Surrogate-model predictions

Formula	Theory	Remark	Work of separation [J m⁻²]
cubic HoTl(111)/cubic YIr2(111) stack	surrogate r²SCAN+rVV10	-	3.85
hexagonal zinc oxide (10-10)/trigonal MgO2H2(0001) stack	surrogate r²SCAN+rVV10	-	0.92
Fm-3m ZrN(100) on R-3m SmSI(0001)	surrogate r²SCAN+rVV10	this method failed a lab check: work of separation	0.63
cubic iron rhodium (100)/cubic indium phosphide (100) stack	surrogate r²SCAN+rVV10	this method failed a lab check: work of separation	2.81
cubic CoGa(111)/orthorhombic Ti2Se(100) stack	surrogate r²SCAN+rVV10	-	3.92
hexagonal ruthenium(10-11)/orthorhombic AlGaN2(010) [wurtzite (10-10)] stack	surrogate r²SCAN+rVV10	this method failed a lab check: work of separation	2.96
cubic PtAl(110)/cubic thorium(100) stack	surrogate r²SCAN+rVV10	-	3.57
cubic lead(110)/monoclinic titanium trisulfide (10-1) stack	surrogate r²SCAN+rVV10	this method failed a lab check: work of separation	0.51
trigonal ditantalum nitride (0001)/tetragonal bismuth oxyfluoride (001) stack	surrogate r²SCAN+rVV10	this method failed a lab check: work of separation	1.93
tetragonal Nb3B2(100)/tetragonal tantalum phosphide (101) stack	surrogate r²SCAN+rVV10	-	4.78
Im-3m Nb(100) on R-3c TeO3(01-12)	surrogate r²SCAN+rVV10	this method failed a lab check: work of separation	7.6
monoclinic Pd7Se2(001)/orthorhombic Pd2B(101) stack	surrogate r²SCAN+rVV10	-	3.05
Y(0001) on B2O3(01−11) (trigonal boria structure)	surrogate r²SCAN+rVV10	this method failed a lab check: a work of adhesion's change between two substrates	1.12
P63/mmc Ti3Al(10-10) on Fm-3m Pd(110)	surrogate r²SCAN+rVV10	-	5.1
cubic zirconium carbide (100)/hexagonal manganese antimonide (10-11) stack	surrogate r²SCAN+rVV10	-	1.86
Fm-3m Cu(110) on Im-3m V(110)	surrogate r²SCAN+rVV10	-	3.98
cubic trivanadium silicide (110)/tetragonal tungsten disilicide (101) stack	surrogate r²SCAN+rVV10	-	4.84
cubic TbMg(100)/hexagonal magnesium(0001) stack	surrogate r²SCAN+rVV10	-	1.64
P-3m1 TiTe2(0001) on Cmcm KCuO2(010)	surrogate r²SCAN+rVV10	this method failed a lab check: work of separation	0.22
hexagonal pentatitanium trisilicide (0001)/trigonal dititanium oxide (0001) stack	surrogate r²SCAN+rVV10	-	4.34
Pm-3m ScPt3(100) on P63mc PbI2(0001)	surrogate r²SCAN+rVV10	this method failed a lab check: work of separation	0.93
hexagonal lithium nitride (10-10)/cubic YNiSb(110) stack	surrogate r²SCAN+rVV10	-	1.31
rhombohedral Ba2NF(01-12)/rhombohedral indium monoselenide (0001) stack	surrogate r²SCAN+rVV10	-	0.43
Pm-3m LaZn(110) on P4/nmm ThOTe(001)	surrogate r²SCAN+rVV10	this method failed a lab check: work of separation	1.01
scandium phosphate (100) (zircon type) covered by copper(001)	surrogate r²SCAN+rVV10	this method failed a lab check: a work of adhesion's change between two substrates	0.72
tetragonal zirconium trialuminide (101)/cubic YZn(100) stack	surrogate r²SCAN+rVV10	-	2.8
orthorhombic dicobalt silicide (100)/cubic LaRu2(110) stack	surrogate r²SCAN+rVV10	-	4.31
indium tantalate (−111) (wolframite type) covered by lead(001)	surrogate r²SCAN+rVV10	this method failed a lab check: a work of adhesion's change between two substrates	0.48
cubic cobalt monosilicide (110)/tetragonal tungsten disilicide (101) stack	surrogate r²SCAN+rVV10	-	3.43
Im-3m W(100) on Pm-3m SrMg(100)	surrogate r²SCAN+rVV10	-	2.8
orthorhombic barium titanate (100)/tetragonal InGaSb2(001) [zincblende (100)] stack	surrogate r²SCAN+rVV10	-	0.77
I41/amd YSi2(001) on Pm-3m TbMg(110)	surrogate r²SCAN+rVV10	-	2.2